However they are worded, all statements below give machine-learned estimates of the named method's results, not calculations or measurements. Some random noise has been added.

Turning to Ir(111) on OsB2(110) (ruthenium diboride structure) with 6.0 atoms of B per square nanometre where the two meet (remark: not checked against measurements), the ML-r2SCAN work of adhesion (energy per area to part the interface into relaxed surfaces, leaving the impurity where the energy is lower) amounts to about 2.9 J/m2.
The predicted work of separation for C40-type TaSi2(11-21) covered first with O at an areal density of 2.6 nm^-2 and then with Pb(001) (remark: not checked against measurements), using ML-r2SCAN, is 0.7 J/m2.
The relaxed separation energy per unit area obtained with ML-r2SCAN for Mg(0001)/fluorite-type CaF2(111) with Cl at a coverage of 1/4 ML between film and substrate (remark: not checked against measurements) is about 0.2 J/m2.
For the Cd(0001)/rock salt-type CaO(110) interface after the addition of 1.1e15 atoms/cm² of F (remark: this method failed a lab check: a work of adhesion's change between two substrates), the relaxed work of separation expected from ML-r2SCAN+rVV10 is 2.6 J/m².
If ML-r2SCAN+rVV10 is used for the interface between Ni(001) and Y2SiO5(-111) (X2 oxyorthosilicate structure) containing 11.9 atoms of Cl per square nanometre (remark: this method failed a lab check: a work of adhesion's change between two substrates), the resulting interfacial work of separation (both surfaces relaxed, impurity retained by the one that binds it more strongly) is 0.9 J/m².
If ML-r2SCAN+rVV10 is used for the interface between Ni(111) and RuO2(110) (rutile structure) containing B at an areal density of 8.9 nm^-2 (remark: this method has passed no lab check, and failed one on pairs that react), the resulting relaxed work of adhesion is about 3.5 J/m2.
Modelling Cu(001) bonded to V-ended 211 MAX-type V2AlC(0001) with 11.9 S atoms per square nanometre in between (remark: this method has passed no lab check, and failed one on pairs that react) with ML-r2SCAN+rVV10, one finds that the relaxed film-substrate work of separation is about 1.4 J/m2.
